Estimates for ideal, clean interfaces

I4/mcm Ir3Si(101) on R-3c LaAlO3(0001) by ML-predicted r²SCAN+rVV10 (remark: this method failed a lab check: work of separation) -> W_sep 1.39 J m⁻²
TiB(001) (Pnma) grown on KNO3(11-20) (R3m) by ML-predicted r²SCAN+rVV10 (remark: this method failed a lab check: work of separation) -> W_sep 4.09 J m⁻²
LaSb(100) (Fm-3m) grown on HfSe2(0001) (P-3m1) by ML-predicted r²SCAN+rVV10 (remark: this method failed a lab check: work of separation) -> W_sep 0.48 J m⁻²
GeO2(100) (P42/mnm) grown on BaHfN2(001) (P4/nmm) by ML-predicted r²SCAN+rVV10 -> W_sep 0.89 J m⁻²